A fitted model's guesses for known or invented materials (not first-principles results).

* amorphous Si90Na10 oxide: ML-r²SCAN+rVV10 (remark: a learned potential made the glass) formation energy relative to the pure elements -2.94 eV/atom
* InBOx glass (In:B = 54:46): ML-r²SCAN+rVV10 (remark: a learned potential made the glass) formation energy relative to the pure elements -2.16 eV/atom